ML-estimated lattice constant a of Ni5GeB2 (I4/mcm) is 0.647 nm at RT.